Surrogate-model predictions

At the surrogate r2SCAN level, interstitial Sc (Sc_i) diffusion in tetragonal zirconia (P4_2/nmc) (q = +3) shows a migration barrier of 2.52 eV.

According to ML-predicted HSE06, interstitial Mo (Mo_i) diffusion in garnet YAG (Ia-3d) (q = +2) has a migration barrier of 1.26 eV.

According to ML-r2SCAN, diffusion of Co-site P via Co vacancies in fluorite-type cobalt disilicide (Fm-3m) has a migration barrier of 2.88 eV.

According to ML-predicted r2SCAN, interstitial Pd (Pd_i) diffusion in zinc-blende ZnS (F-43m) (q = +1) has a migration barrier of 0.32 eV.